Estimates, from a fitted model

# ML-estimated forbidden gap [eV]; ML-estimated melting point [K]; ML-estimated Debye temperature [kelvins]; ML-estimated volume per atom [Å³]; ML-estimated static dielectric constant
Ho2KHO3: 4.65 1840 364 14.40 14.4
GdO0.02N0.98: 1.37 2623 433 15.37 45.5
SnRbCsP2Se6: 2.08 830 140 31.2 12.8
Ca3HgSe4: 2.29 1550 230 26.0 14.5
SrCuSeF0.92Cl0.08 [P4/nmm]: 2.76 1440 281 18.51 11.7
Zn0.33Hg0.67Se: 0.54 1162 172 26.4 17.2
Zn4V6YDyO22: 2.77 1351 403 13.54 10.6
TiBaN2: 1.64 1951 381 16.19 25.4
TiAg1.4Cu0.6SiS4: 1.48 1137 268 19.30 14.1
AgIn0.7Al0.3Se2: 1.62 1155 178 26.1 9.8
NbAlBa2O6: 3.85 2244 518 12.74 22.2
BAsPt: 0.83 1294 335 13.66 17.3
NbLiKSe3: 1.18 1128 193 24.8 14.4
BaCa2O2Cl2: 5.75 1559 327 20.5 11.1
GaIBr4: 2.57 408 115 35.8 5.2
GeS1.9Se0.1 [Pa-3]: 3.01 936 224 25.2 7.7
RbGd0.8La0.2S2: 3.72 1750 248 28.4 11.7
Na0.5K1.5Hg3Sn2S8: 2.46 877 164 26.6 13.6
Pb2Tl2I6Se3Br12: 1.78 504 111 35.8 9.8
SiAgBi3Te7: 0.31 837 145 31.4 61
W0.8Mo0.2Se2: 1.61 1564 241 20.2 12.8
Zn0.5Hg0.5O: 2.40 1163 207 13.68 9.3
Cs2PdCl5.6Br0.4: 1.90 679 140 30.0 5.8
Ba2SrGa2As4 [C2/m]: 0.81 1508 236 27.8 19.6
SnGaTe3: 0.82 835 165 31.8 20.0
GeS0.63Se0.27: 1.46 852 251 21.2 20.1
Mg0.6Zn0.4O: 5.32 2150 690 9.63 12.6
Tl3Fe0.95Cr0.05F6: 2.99 764 166 18.20 16.6
TaAlSr4O8 [Cmmm]: 4.64 2140 455 13.59 17.6
Sr4Ba3B0.9Fe2.1O9F5: 2.47 1512 334 15.04 14.3
Bi7Mg7Yb3Rb: 0.18 1152 186 30.6 17.5
HgSn3Cs2Te8: 1.14 806 121 39.4 12.7